Estimates, from a fitted model

For each compound: ML-estimated linear thermal expansion coefficient [10⁻⁶/K]; ML-estimated heat of formation [eV/atom]; ML-estimated thermal conductivity [W/m·K]
C2 ScTlP2Se7, 16, -0.61, 0.9
Fe0.2Si2.33Ni0.8, 11, -0.30, 40
Fe2GeSe4, 15, -0.38, 2.1
Pnma LuCoS3, 12, -1.34, 2.6
Hf2CoSn, 9, -0.52, 13